Estimates, from a fitted model

For each compound: ML-estimated highest optical phonon frequency [cm^-1]; ML-estimated Debye temperature θ_D [K]; ML-estimated formation energy [eV/atom]; ML-estimated heat conductivity [W/(m K)]; ML-estimated atomic volume [Å³/atom]
Mg(HSe)₂ 2600 218 -0.62 3.59 19.4
Cs₂TeC₂ 1500 128 -0.30 1.35 34
Li₃ScSb₂ 350 324 -0.85 2.66 19.8
Ni₄P₂S₉ 610 302 -0.45 3.38 18.4
CsN 1300 121 -0.19 1.25 31
LiTaGe3S9 500 242 -0.69 1.36 23
CsCl-type HoCd 120 215 -0.41 20.1 25
La₂BaRuS₆ 380 268 -1.86 0.91 23
TiFeBi₀.₆₇Sm₀.₃₃PbO₆ 720 339 -2.17 1.56 12.7
NiSi₂Ag 400 363 -0.16 37.1 14.4
PtS₂Br 410 178 -0.32 6.8 23
Hf₀.₈₅Zr₀.₁₅SiO₄ 1000 623 -3.55 9.8 10.9
K₂CoSiS₄ 570 252 -1.14 1.58 25
K₃SbO₄ 650 298 -1.85 2.31 18.0
Cu₅HgSe₃SnTe₄ 230 195 -0.20 0.92 25
Ge2Cl2O (Cmc21) 730 192 -1.06 1.14 24
ZrV (No. 229) 240 215 -0.05 15.8 18.5
C4I2O3 2100 156 -0.18 3.68 21
VCoO₄ 920 515 -1.88 5.8 11.3
RbCoSeO₄F 910 287 -1.55 1.45 15.5
In₀.₂₁Ga₀.₇₉As 270 312 -0.38 10.2 24
Ba2CrZnO6 (Fm-3m) 770 364 -2.43 2.22 13.4
Ni₂Co₄Gd₂O₁₁ 680 444 -1.99 3.54 10.2
K0.04Ca2Mg0.96O2 480 526 -2.51 10.8 16.3
NaAg3(IrO3)2 670 245 -0.74 2.49 13.1
LuAu₃ 150 185 -0.65 47.7 18.6
Ag₂MnSnS₄ 350 210 -0.51 0.88 23
YbInO3 630 410 -2.86 8.7 13.3
Be₂CdAs₂ 480 327 -0.22 5.2 16.8
Fe2Ta2Te5S 310 181 -0.41 2.07 24
Ba₁.₉₂Sr₀.₀₈CdTeO₆ 760 386 -2.28 2.85 14.5
CsTe₂Br 160 125 -0.88 0.63 40